# Approximate values from a learned model for real and hypothetical materials

formula	functional	remark	n-type Schottky barrier [eV]
TaRh3/AlN (10-10) contact	ML-r2SCAN with HSE06 band edges	this method failed a lab check	2.9
Au3In/Ge (111) contact	ML-r2SCAN with HSE06 band edges	this method failed a lab check	0.7
Hf2Au/InAlP2 (001) contact	ML-r2SCAN with HSE06 band edges	this method failed a lab check	0.9
ScNi2Ga/Si (111) contact, with Cl segregation	ML-r2SCAN with HSE06 band edges	this method failed a lab check	0.3
ZrOs/6H-SiC (000-1) contact	ML-r2SCAN with HSE06 band edges	this method failed a lab check	1.6
Ta2Co/Si (001) contact, with As segregation	ML-r2SCAN with HSE06 band edges	this method failed a lab check	0.4
TiCu2Al/6H-SiC (000-1) contact	ML-r2SCAN with HSE06 band edges	this method failed a lab check	1.4
TiPt3/BP (110) contact	ML-r2SCAN with HSE06 band edges	this method failed a lab check	1.3